amorphous Si65Sc25La10 oxynitride with 40% N was studied in ML-hybrid DFT (HSE06) (remark: a learned potential made the glass), where its predicted gap with tail states equals 4.21 eV. Within ML-r2SCAN+rVV10, an isolated Ga impurity in Bi [#166] is found to have a heat of solution from its element of 0.59 eV. Within an ML model of the study of a defect (r2SCAN+rVV10, against HSE06's band edges), a silver interstitial defect (Ag_i) in In5 Sb3 Sn1 Te1 [#1] (remark: further charges may be stable) is found to have a defect's formation energy in mid-gap, under the growth that favours it of 0.76 eV. The (11-1) surface plane of Ti8 Zn1 [#12] was studied in ML-DFT (PBEsol), where its surface energy equals 2.07 J/m². The (100) surface of EuDyCuS3 [Pnma] (from the bulk band edges) was studied in ML-hybrid DFT (HSE06) (remark: 4f levels left out), where its ionization energy equals 4.58 eV. Ba3 Ge1 Pd8 [#160] was studied in ML-DFT (r2SCAN), where its plasma frequency equals 2.19 eV. The (110) surface plane of Be1 Ge1 K2 O4 [#15] was studied in ML-r2SCAN+rVV10, where its ionization energy equals 4.36 eV. Cs2UCl4F2 [P-1] was studied in ML-r2SCAN+U, where its formation energy equals -2.75 eV per atom.